Surrogate-model predictions

tetragonal Cu2ZnGeS4(110) deposited on tetragonal CuInS2(110)
functional: surrogate r2SCAN+rVV10
work of separation W_sep: 0.77 J/m^2

cubic Rb2Se(111) deposited on α-SeO2(100)
functional: surrogate r2SCAN+rVV10
work of separation W_sep: 0.42 J/m^2

cubic LuMg(100) deposited on cubic BaNbO3(100)
functional: surrogate r2SCAN+rVV10
work of separation W_sep: 2.51 J/m^2

Fm-3m Cu(100) on Fd-3m ZnAl2S4(100)
functional: surrogate r2SCAN+rVV10
remark: this method failed a lab check: work of separation
work of separation W_sep: 1.39 J/m^2

trigonal SiTe2(0001) deposited on hexagonal Zr5Al3C(10-10)
functional: surrogate r2SCAN+rVV10
work of separation W_sep: 2.25 J/m^2

fcc Au(100) deposited on hexagonal YCuO2(10-10)
functional: surrogate r2SCAN+rVV10
remark: this method failed a lab check: work of separation
work of separation W_sep: 1.13 J/m^2

I4/m Ti5Se4(100) on Fm-3m ThO2(110)
functional: surrogate r2SCAN+rVV10
remark: this method failed a lab check: work of separation
work of separation W_sep: 0.69 J/m^2

cubic LaCd(110) deposited on cubic Cu3NbSe4(100)
functional: surrogate r2SCAN+rVV10
remark: this method failed a lab check: work of separation
work of separation W_sep: 1.44 J/m^2

NiAl(110) on Li3PO4(110) (lithiophosphate structure)
functional: surrogate r2SCAN+rVV10
remark: this method failed a lab check: a work of adhesion's change between two substrates
work of separation W_sep: 0.57 J/m^2

tetragonal Co2B(101) deposited on tetragonal SrS2(100)
functional: surrogate r2SCAN+rVV10
remark: this method failed a lab check: work of separation
work of separation W_sep: 1.84 J/m^2

fcc Al(111) deposited on orthorhombic AlInN2(010) [wurtzite (10-10)]
functional: surrogate r2SCAN+rVV10
remark: this method failed a lab check: work of separation
work of separation W_sep: 2.34 J/m^2

F-43m VFeSb(110) on Imma NiFe2O4(100) [spinel (110)]
functional: surrogate r2SCAN+rVV10
work of separation W_sep: 2.82 J/m^2

orthorhombic AgCuS(001) deposited on cubic GaP(111)B
functional: surrogate r2SCAN+rVV10
work of separation W_sep: 2.18 J/m^2

B2 ErMg(110) deposited on monoclinic NdS2(100)
functional: surrogate r2SCAN+rVV10
remark: this method failed a lab check: work of separation
work of separation W_sep: 1.77 J/m^2

marcasite-type CuSe2(101) deposited on stannite Cu2CdGeTe4(001)
functional: surrogate r2SCAN+rVV10
remark: this method failed a lab check: work of separation
work of separation W_sep: 0.57 J/m^2

cuprite Cu2O(110) deposited on orthorhombic Ag2GeO3(001)
functional: surrogate r2SCAN+rVV10
work of separation W_sep: 1.73 J/m^2

Fm-3m CaO(100) on I-42d AgAlSe2(103)
functional: surrogate r2SCAN+rVV10
work of separation W_sep: 0.57 J/m^2

hexagonal NbN(10-11) deposited on rhombohedral RbLaSe2(0001)
functional: surrogate r2SCAN+rVV10
remark: this method failed a lab check: work of separation
work of separation W_sep: 0.29 J/m^2

cubic Rb3AuO(100) deposited on cubic LaN(100)
functional: surrogate r2SCAN+rVV10
work of separation W_sep: 0.56 J/m^2

P63/mmc Ti(10-11) on I4/m Nb5Te4(100)
functional: surrogate r2SCAN+rVV10
work of separation W_sep: 1.87 J/m^2

P63/mmc AlTi4N3(0001) on I41/amd Mo2N(100)
functional: surrogate r2SCAN+rVV10
work of separation W_sep: 4.81 J/m^2

tetragonal Ta5Ge3(101) deposited on hexagonal K3As(10-10)
functional: surrogate r2SCAN+rVV10
remark: this method failed a lab check: work of separation
work of separation W_sep: 1.16 J/m^2

tetragonal Ti5Te4(110) deposited on cubic SnTe(100)
functional: surrogate r2SCAN+rVV10
remark: this method failed a lab check: work of separation
work of separation W_sep: 0.43 J/m^2

NiAs-type RhTe(10-10) deposited on orthorhombic BaPd(010)
functional: surrogate r2SCAN+rVV10
work of separation W_sep: 1.27 J/m^2

rhombohedral Bi2Te3(0001) deposited on cubic Si(110)
functional: surrogate r2SCAN+rVV10
work of separation W_sep: 0.77 J/m^2

TaN(11-20) (P-62m) deposited on cubic LaPd3(100)
functional: surrogate r2SCAN+rVV10
work of separation W_sep: 2.59 J/m^2

TiSi2(010) (Cmcm) deposited on cubic BaSnO3(100)
functional: surrogate r2SCAN+rVV10
remark: this method failed a lab check: work of separation
work of separation W_sep: 2.4 J/m^2

orthorhombic ScSi(001) deposited on bcc Ra(110)
functional: surrogate r2SCAN+rVV10
work of separation W_sep: 1.16 J/m^2

P-3m1 TiTe2(0001) on Fddd RuAl2(111)
functional: surrogate r2SCAN+rVV10
remark: this method failed a lab check: work of separation
work of separation W_sep: 0.92 J/m^2

tetragonal SrGa4(103) deposited on β-BeO2H2(001)
functional: surrogate r2SCAN+rVV10
remark: this method failed a lab check: work of separation
work of separation W_sep: 0.5 J/m^2

R-3m B(01-12) on P63mc AlN(10-10)
functional: surrogate r2SCAN+rVV10
work of separation W_sep: 2.84 J/m^2

TiSi2(111) (Fddd) deposited on B2 TbMg(111)
functional: surrogate r2SCAN+rVV10
work of separation W_sep: 2.67 J/m^2